compound; space group; method; m*_DOS (electrons) [m₀]
Ba6Sc2Al4O15; No. 13; ML-DFT-r2SCAN; 0.95
BaP2Se4; No. 14; ML-r2SCAN+rVV10; 2.28
GeMn3Cl8; No. 166; ML-r2SCAN+U+rVV10; 3.0
La3Al5InN9; P61; ML-DFT-r2SCAN; 0.99
Li2Ta2(HN5O16)(NO4)2; No. 2; ML-DFT-r2SCAN; 9.7
Cs2CuSiSeS3; No. 62; ML-r2SCAN+rVV10; 8.2
Rb2BaUTe4; P2/m; ML-r2SCAN+rVV10; 4.3
K3Be2Ge2As4P; No. 5; ML-DFT-r2SCAN; 0.97
LiCd2AlO4; No. 121; ML-HSE06+SOC; 0.33
RaSO4; No. 197; ML-DFT-r2SCAN; 0.45
Sr3BePtO6; R-3c; ML-DFT-r2SCAN; 15.2
Ba2Ca2OTe2F2; I4/mmm; ML-DFT-r2SCAN; 0.64
Mg4Ta2Zn12Mo3O30; P1; ML-DFT-r2SCAN; 3.6
AgNi2F6; No. 14; ML-DFT-r2SCAN; 7.0
Zn10H14Br2ClN; P4212; ML-r2SCAN+rVV10; 0.48
Na6Ti2Ni3CO12; No. 15; ML-r2SCAN+U; 9.4
Cs8SiS3F12; No. 55; ML-r2SCAN+rVV10; 6.3
Rb2LaNpO6; No. 225; ML-DFT-r2SCAN; 43
RbBiCdCl6; P-31c; ML-r2SCAN+rVV10; 2.8
CaMn6MoO12; I41/acd; ML-r2SCAN+U; 1.90
Ag4CdP12; No. 14; ML-r2SCAN+rVV10; 0.93
Ca5TeS4; No. 139; ML-DFT-r2SCAN; 0.78
LiVO3; No. 11; ML-DFT-r2SCAN; 10.8
Cs4Te3Se2S; No. 1; ML-r2SCAN+rVV10; 1.20
CuW3(PO4)6; No. 1; ML-r2SCAN+U; 7.4
Rb2Ag4Gd4Se9; No. 12; ML-DFT-r2SCAN; 1.47
Tl2Pt(CN)4; No. 14; ML-DFT-r2SCAN; 1.31
Li2RhTe3O12; No. 166; ML-DFT-r2SCAN; 7.4
Zr2SnO5; No. 14; ML-r2SCAN+rVV10; 1.95
Ba2OTe; No. 122; ML-DFT-r2SCAN; 0.55
KAgZrTe3; No. 11; ML-DFT-r2SCAN; 1.20
NbCr3O8; Cm; ML-r2SCAN+U; 8.3